Surrogate-model predictions

Task: estimate the ML-estimated r2SCAN+rVV10 result for Cmcm YGe3(010) on P21/c NdSe2(100) (remark: this method failed a lab check: work of separation).
Answer: ideal work of separation 1.45 J/m^2

Q: What does ML-estimated r2SCAN+rVV10 give for V2AlC(0001) (P63/mmc)/Ca4Bi2O(001) (I4/mmm) (remark: this method failed a lab check: work of separation)?
A: The ideal work of separation is 1.58 J/m^2.

Q: What does ML-estimated r2SCAN+rVV10 give for LaPt2(111) (Fd-3m)/ScVO4(101) (I41/amd) (remark: this method failed a lab check: work of separation)?
A: The ideal work of separation is 1.9 J/m^2.

Q: What does ML-estimated r2SCAN+rVV10 give for FeNi3(111) (Pm-3m)/Tc(10-10) (P63/mmc)?
A: The ideal work of separation is 4.98 J/m^2.

Q: What does ML-estimated r2SCAN+rVV10 give for MgAu(111) (Pm-3m)/LaOCl(001) (P4/nmm) (remark: this method failed a lab check: work of separation)?
A: The ideal work of separation is 0.44 J/m^2.

Task: estimate the ML-estimated r2SCAN+rVV10 result for Ag2O(110) (Pn-3m)/SrTiO3(110) (Pm-3m).
Answer: ideal work of separation 0.89 J/m^2

Q: What does ML-estimated r2SCAN+rVV10 give for Pbcm CaNb2O4(010) on Fd-3m Ge(111)?
A: The ideal work of separation is 1.32 J/m^2.

Task: estimate the ML-estimated r2SCAN+rVV10 result for LuRh2(111) (Fd-3m)/CaGe2O5(010) (P-1) (remark: this method failed a lab check: work of separation).
Answer: ideal work of separation 1.81 J/m^2

Q: What does ML-estimated r2SCAN+rVV10 give for R-3m SrZrN2(10-14) on Pnma Sr3SiO(100)?
A: The ideal work of separation is 0.82 J/m^2.

Task: estimate the ML-estimated r2SCAN+rVV10 result for CrO2(101) (P42/mnm)/NaTmS2(10-14) (R-3m) (remark: this method failed a lab check: work of separation).
Answer: ideal work of separation 1.06 J/m^2

Q: What does ML-estimated r2SCAN+rVV10 give for MnAs(10-11) (P63/mmc)/SbI3(0001) (R-3) (remark: this method failed a lab check: work of separation)?
A: The ideal work of separation is 0.59 J/m^2.

Task: estimate the ML-estimated r2SCAN+rVV10 result for Cu(001)/AlF3(01−12) (remark: this method failed a lab check: a work of adhesion's change between two substrates).
Answer: ideal work of separation 0.38 J/m^2

Q: What does ML-estimated r2SCAN+rVV10 give for Pb(001)/InTaO4(−111) (remark: this method failed a lab check: a work of adhesion's change between two substrates)?
A: The ideal work of separation is 0.48 J/m^2.

Task: estimate the ML-estimated r2SCAN+rVV10 result for Pd2B(010) (Pnnm)/KAs(001) (P212121) (remark: this method failed a lab check: work of separation).
Answer: ideal work of separation 1.14 J/m^2

Q: What does ML-estimated r2SCAN+rVV10 give for P63/mmc Ti3Al(10-10) on I4/mcm BaTe2(100) (remark: this method failed a lab check: work of separation)?
A: The ideal work of separation is 2.07 J/m^2.

Task: estimate the ML-estimated r2SCAN+rVV10 result for Tm(0001) (P63/mmc)/PbBr2(001) (Pnma) (remark: this method failed a lab check: work of separation).
Answer: ideal work of separation 1.88 J/m^2

Q: What does ML-estimated r2SCAN+rVV10 give for Pd20Te7(01-12) (R-3)/LiC(101) (Immm) (remark: this method failed a lab check: work of separation)?
A: The ideal work of separation is 0.91 J/m^2.

Q: What does ML-estimated r2SCAN+rVV10 give for Co2FeAl(100) (Fm-3m)/AlInP2(100) (P-4m2) [zincblende (110)] (remark: this method failed a lab check: work of separation)?
A: The ideal work of separation is 3.01 J/m^2.

Task: estimate the ML-estimated r2SCAN+rVV10 result for Ni(001)/ZrC(110) (remark: this method has passed no lab check, and failed one on pairs that react).
Answer: ideal work of separation 4.62 J/m^2

Task: estimate the ML-estimated r2SCAN+rVV10 result for NbO(100) (Pm-3m)/BaNbO3(110) (Pm-3m).
Answer: ideal work of separation 2.13 J/m^2

Task: estimate the ML-estimated r2SCAN+rVV10 result for MgH2(110) (P42/mnm)/LaOF(001) (P4/nmm).
Answer: ideal work of separation 1.21 J/m^2

Q: What does ML-estimated r2SCAN+rVV10 give for LaCuOS(001) (P4/nmm)/MgAl2O4(100) (Fd-3m)?
A: The ideal work of separation is 1.38 J/m^2.

Task: estimate the ML-estimated r2SCAN+rVV10 result for BN(100) (F-43m)/CsF(110) (Fm-3m).
Answer: ideal work of separation 0.56 J/m^2

Q: What does ML-estimated r2SCAN+rVV10 give for Pm-3m TbMg(110) on Fd-3m LaPt2(111)?
A: The ideal work of separation is 2.31 J/m^2.

Q: What does ML-estimated r2SCAN+rVV10 give for Ba2ZrO4(001) (I4/mmm)/Sr4P2O(001) (I4/mmm)?
A: The ideal work of separation is 0.8 J/m^2.

Q: What does ML-estimated r2SCAN+rVV10 give for PrB6(111) (Pm-3m)/IrF3(0001) (R-3c) (remark: this method failed a lab check: work of separation)?
A: The ideal work of separation is 2.92 J/m^2.

Task: estimate the ML-estimated r2SCAN+rVV10 result for ZrW2(111) (Fd-3m)/NbAu2(10-10) (P6/mmm).
Answer: ideal work of separation 5.72 J/m^2

Q: What does ML-estimated r2SCAN+rVV10 give for CuAl2(101) (I4/mcm)/SiS2(110) (Ibam) (remark: this method failed a lab check: work of separation)?
A: The ideal work of separation is 0.26 J/m^2.

Q: What does ML-estimated r2SCAN+rVV10 give for Ag(111) (Fm-3m)/Pt2Si3(10-10) (P63/mmc)?
A: The ideal work of separation is 1.92 J/m^2.

Q: What does ML-estimated r2SCAN+rVV10 give for I4/mcm CoSn2(110) on R-3m PtCoO2(01-12)?
A: The ideal work of separation is 1.86 J/m^2.

Task: estimate the ML-estimated r2SCAN+rVV10 result for Hf(0001) (P63/mmc)/Nb6C5(11-1) (C2/m).
Answer: ideal work of separation 5.11 J/m^2

Task: estimate the ML-estimated r2SCAN+rVV10 result for Pnma PtSi(101) on Pnma CaZrO3(100) (remark: this method failed a lab check: work of separation).
Answer: ideal work of separation 1.37 J/m^2